Machine-learning estimates for real and hypothetical materials:

tetragonal BeSi₆ (I4₁/amd, No. 141); ML-DFT (r2SCAN); predicted band gap 0.05 eV
monoclinic CuNbUO₇ (C2/m, No. 12); ML-r2SCAN+rVV10; predicted band gap 0.81 eV